A fitted model's guesses for possibly hypothetical materials:

ML-r2SCAN+rVV10 predicts that F4 H1 Sc1 (space group No. 15) has a formation energy of -3.4 eV atom⁻¹.
ML-r2SCAN+D4 predicts that C2 Li1 Y6 (space group No. 12) has a formation energy of -0.2 eV atom⁻¹.
ML-r²SCAN gives intermetallic Sc3TaRh4 (space group No. 123) a formation energy of -0.9 eV atom⁻¹.
ML-r2SCAN+rVV10 gives C10H8Br2AlAs2 (space group No. 5) a formation energy of -0.1 eV atom⁻¹.